Machine-learning estimates for materials that may not exist (not simulated directly):

Calculations on orthorhombic Cu5Si2Sr [Immm] with ML-r2SCAN yield a total DOS at the Fermi energy of 0.342 per eV per atom.